Formula; Method; Remark; Work of separation [J/m²]
CaF2(111) [Fm-3m] covered by RuGa2(001) [Fddd]; ML-r²SCAN+rVV10; this method failed a lab check; 0.52